MgPdRu3WAu (space group P3) / ML-r²SCAN / bulk modulus 208 GPa
Cu8GeS6 (space group Pmn21), (100) surface / ML-r2SCAN+rVV10 / ionization energy 5.19 eV
hexagonal WSe$_2$(0001) grown on orthorhombic SrZnO$_2$(101) / ML-r2SCAN+rVV10 (remark: this method failed a lab check) / work of separation 0.44 J/m²
KPt$_3$Ge (space group P4mm) / ML-r²SCAN / shear modulus 45.6 GPa
spinel LiCrGeO$_4$ (space group Imma) / ML-r2SCAN+U+rVV10 / mean electron effective mass 0.76 m_e
Gd$_3$PoO$_7$ (space group P$\bar{1}$), for T = 300 K / ML-r²SCAN / isotopically pure lattice thermal conductivity 2.28 W/(m K)
O2 Rb2 Rh2 S1 Se1 (space group P-31c, #163) / ML-r²SCAN / electronic permittivity 7.40
amorphous La$_2$O$_3$-SiO$_2$-Ta$_2$O$_5$ (molar ratio 53.3:36.1:10.7) / an ML model of a learned potential / density 5.81 g/cm³
La$_3$InO$_6$ (space group Cmc2$_1$), substitutional Bi on the O site / ML-HSE06 (remark: further charges may be stable) / transition level above valence band (+1/0) 2.90 eV
LaPd$_5$(10$\bar{1}$) (space group P2/m) / ML-r²SCAN / adsorption energy of H2O by r2SCAN -0.89 eV
In$_{0.9375}$Al$_{0.0625}$As$_{0.5}$P$_{0.5}$/In$_{0.4375}$Al$_{0.5625}$As, pseudomorphic on InP(001) / ML-HSE06+SOC (remark: this method failed a lab check) / electron barrier from the first layer into the second 0.46 eV
NaTa0.25Sb0.75O3/KNbO3 on NdGaO3(001) / an ML model of a dielectric-dependent hybrid+SOC (remark: this method failed a lab check) / hole barrier from the first layer into the second -0.73 eV